Machine-learning estimates, not calculations

ML-predicted r2SCAN+rVV10 run on Fe3C (110) [Pnma] on top of ZrW2 (111) [Fd-3m] finished: work of separation = 5.52 J/m²
ML-predicted r2SCAN+rVV10 run on Pm-3m NbO(100) on P63/mcm Zr5Ge3(10-10) finished: work of separation = 3.44 J/m²
ML-predicted r2SCAN+rVV10 run on BaCO3 (100) [Pnma] on top of InGaN2 (100) [Pmc2_1] [wurtzite (11-20)] finished: work of separation = 0.82 J/m²
ML-predicted r2SCAN+rVV10 run on Co2MnGa (110) [Fm-3m] on top of Zr3AlN (001) [Cmcm] finished: work of separation = 3.58 J/m²
ML-predicted r2SCAN+rVV10 run on YPt2 (110) [Fd-3m] on top of HfB12 (110) [Fm-3m] finished: work of separation = 4.35 J/m²
ML-predicted r2SCAN+rVV10 run on Ag(001) on Ta-ended Ta2N(0001) (ε-Fe2N structure) (remark: this method has passed no lab check, and failed one on pairs that react) finished: work of separation = 3.32 J/m²
ML-predicted r2SCAN+rVV10 run on P4/ncc Sr3SiO5(101) on R-3m Ge4As2Te7(0001) finished: work of separation = 0.63 J/m²
ML-predicted r2SCAN+rVV10 run on PrCd (110) [Pm-3m] on top of CaZnF4 (101) [I4_1/a] (remark: this method failed a lab check: work of separation) finished: work of separation = 1.81 J/m²
ML-predicted r2SCAN+rVV10 run on KO (110) [Cmce] on top of AlAs (110) [F-43m] finished: work of separation = 0.86 J/m²
ML-predicted r2SCAN+rVV10 run on SrNb2O6 (010) [P2_1/c] on top of BN (110) [F-43m] finished: work of separation = 1.33 J/m²
ML-predicted r2SCAN+rVV10 run on Pm-3n V3Ge(100) on I41/amd LuVO4(110) (remark: this method failed a lab check: work of separation) finished: work of separation = 2 J/m²
ML-predicted r2SCAN+rVV10 run on NiSi3P4 (100) [I-42m] on top of SiO2 (100) [P4_12_12] finished: work of separation = 1.59 J/m²
ML-predicted r2SCAN+rVV10 run on Cmcm YSi(001) on Pm-3m TlBr(110) (remark: this method failed a lab check: work of separation) finished: work of separation = 0.94 J/m²
ML-predicted r2SCAN+rVV10 run on TiAl3 (112) [I4/mmm] on top of NbN (10-11) [P-6m2] finished: work of separation = 3.24 J/m²
ML-predicted r2SCAN+rVV10 run on I4/mcm Nb5Ge3(101) on I41/amd TiO2(101) (remark: this method failed a lab check: work of separation) finished: work of separation = 2.17 J/m²
ML-predicted r2SCAN+rVV10 run on P-3m1 TiTe2(0001) on P-62m Pt2Ge(10-11) finished: work of separation = 1.08 J/m²
ML-predicted r2SCAN+rVV10 run on P6/mmm ThNi2(10-10) on P63/mmc Zr2N2S(0001) (remark: this method failed a lab check: work of separation) finished: work of separation = 2.48 J/m²
ML-predicted r2SCAN+rVV10 run on LiZnN (110) [F-43m] on top of Th3Sb4 (110) [I-43d] finished: work of separation = 1.6 J/m²
ML-predicted r2SCAN+rVV10 run on Ni2Ge (101) [Pnma] on top of MgPdF6 (01-12) [R-3] (remark: this method failed a lab check: work of separation) finished: work of separation = 2.06 J/m²
ML-predicted r2SCAN+rVV10 run on LiPb (11-20) [R-3m] on top of ScSe (100) [Fm-3m] finished: work of separation = 0.61 J/m²
ML-predicted r2SCAN+rVV10 run on ScPt3 (100) [Pm-3m] on top of ScSb (100) [Fm-3m] finished: work of separation = 3.1 J/m²
ML-predicted r2SCAN+rVV10 run on CuAu3 (110) [Pm-3m] on top of Li (110) [Im-3m] finished: work of separation = 2.82 J/m²
ML-predicted r2SCAN+rVV10 run on VN (100) [Fm-3m] on top of CuI (100) [F-43m] (remark: this method failed a lab check: work of separation) finished: work of separation = 0.76 J/m²
ML-predicted r2SCAN+rVV10 run on Pt3Sn (111) in contact with TeO2 (101) (remark: this method failed a lab check: a work of adhesion's change between two substrates) finished: work of separation = 0.83 J/m²
ML-predicted r2SCAN+rVV10 run on Pm-3n Nb3Te(111) on Fm-3m Pt(111) finished: work of separation = 5.08 J/m²
ML-predicted r2SCAN+rVV10 run on P43212 Cu2S(102) on P-3m1 ZrSe2(0001) finished: work of separation = 0.58 J/m²
ML-predicted r2SCAN+rVV10 run on Tc (0001) [P6_3/mmc] on top of Mo2C (010) [Pbcn] finished: work of separation = 5.15 J/m²
ML-predicted r2SCAN+rVV10 run on HoTl (111) [Pm-3m] on top of Ag (111) [Fm-3m] finished: work of separation = 1.82 J/m²
ML-predicted r2SCAN+rVV10 run on Sr (001) in contact with β-silicon nitride-structured Si3N4 (0001) (remark: this method failed its lab check) finished: work of separation = 1.78 J/m²
ML-predicted r2SCAN+rVV10 run on Pb(111) on MoSi2(101) (molybdenum disilicide structure) (remark: this method has passed no lab check, and failed one on pairs that react) finished: work of separation = 1.49 J/m²
ML-predicted r2SCAN+rVV10 run on Nb3B4 (101) [Immm] on top of Co (10-10) [P6_3/mmc] finished: work of separation = 4.14 J/m²
ML-predicted r2SCAN+rVV10 run on Fm-3m TiC(100) on R-3m AgScO2(0001) (remark: this method failed a lab check: work of separation) finished: work of separation = 1.85 J/m²